Within ML-DD-RSH-CAM, the Al$_{Mg}$ defect in Ba$_2$MgTe$_3$ (Imm2) (remark: further charges may be stable) is found to have a trap level E$_t$ − E$_v$ (+/0) of 2.42 eV.

The I$_{Te}$ defect in Te (Fd$\bar{3}$m) was studied in ML-HSE06 (remark: further charges may be stable), where its trap level E$_t$ − E$_v$ (+/0) equals 0.70 eV.

La vacancy in LaN (P63mc) was studied in ML-r²SCAN with HSE06 band edges (remark: further charges may be stable), where its trap level E$_t$ − E$_v$ (+/0) equals 0.85 eV.

Within ML-r²SCAN with HSE06 band edges, the Cl$_{S}$ defect in SiPo$_2$S$_6$ (P4/nnc) (remark: further charges may be stable) is found to have a trap level E$_t$ − E$_v$ (+/0) of 1.42 eV.

Within ML-HSE06, the Rh$_{Ag}$ defect in InMg$_2$AgSe$_4$ (C2) (remark: further charges may be stable) is found to have a trap level E$_t$ − E$_v$ (+/0) of 0.89 eV.

Within ML-DD-RSH-CAM, the Mn$_{Si}$ defect in SiC (P6$_3$mc) (remark: further charges may be stable) is found to have a trap level E$_t$ − E$_v$ (+/0) of 0.52 eV.

Within ML-HSE06, interstitial H in Ag2O3 (Fdd2) (remark: further charges may be stable) is found to have a trap level E$_t$ − E$_v$ (+/0) of 1.55 eV.

The H$_{i}$ defect in HInS$_2$ (Pna2$_1$) was studied in ML-r²SCAN with HSE06 band edges (remark: further charges may be stable), where its trap level E$_t$ − E$_v$ (+/0) equals 2.30 eV.